Approximate values: calculated results with some random noise added.

Approximate r²SCAN+rVV10 predicts the work of adhesion W_adh for rigid separation for the BiOI monolayer/AuIn₂(111) interface to be about 0.1 J/m².
The metastable (5+/4+) level relative to the valence band maximum that approximate DFT-HSE06 assigns to C on O's site next to a vacancy of O in beta-Ga2O3 (C2/m) (remark: the host may rearrange around C_O–v_O(+4)) is 1.18 eV.
The table lists the approximate DFT-HSE06 binding energy of the complex (energy cost of separating the pair) for Mg_{Hf}²⁻ + S_{O}⁰ ⇌ (Mg_{Hf}–S_{O})²⁻ for the S-Mg pair (S_{O}–Mg_{Hf}) in monoclinic hafnium oxide as 0.66 eV.
Note that the approximate PBE0 (+/-) level relative to the valence band maximum for the B-Al pair (B_{Mg}–Al_{Mg}) in B1 magnesium oxide (remark: Al_Mg–B_Mg(-1) has rearranged away from the named sites; Al_Mg–B_Mg can rearrange into a lower defect) is 6.23 eV.
For Fd-3m La2Zr2O7(110) on F-43m GaN(110), we find the approximate r²SCAN+rVV10 work of separation W_sep to be 1.31 J/m².
For migration of the Zn interstitial in bulk 2H-tungsten diselenide (P6₃/mmc, No. 194, q=0), the approximate DFT-r2SCAN migration energy for two-dimensional diffusion in the (0 0 1) plane is about 1.01 eV.
Our approximate DFT-r2SCAN estimate of the lowest energy found at a separation of 3.74 Å relative to the nearest-neighbor pair (charge state -1) for the Cd-As pair (Cd_{Ga}–As_{N}) in wurtzite gallium nitride (P6₃mc, No. 186) (remark: As_N–Cd_Ga can rearrange into a lower defect) is -0.54 eV.
Next is boron occupying Ge or Si lattice sites at the interface of germanium on (111)-oriented silicon (incorporated dose: 1.95x10^14 at/cm2), where approximate DFT-HSE06 puts the E_seg (from bulk Si) at about -0.60 eV.
The conduction band lineup (In₀.₇₅Ga₀.₂₅As₀.₆₂₅P₀.₃₇₅ measured from InAs₀.₃₁₂₅P₀.₆₈₇₅) that approximate HSE06 + spin-orbit coupling assigns to the InAs₁₋ₓPₓ (x = 0.6875)/In₀.₇₅Ga₀.₂₅As₀.₆₂₅P₀.₃₇₅ interface on a (001) InP substrate is about -0.16 eV.
The approximate DFT-r2SCAN value of the minimum segregation energy for As solute in W at 550 K is -2.55 eV.
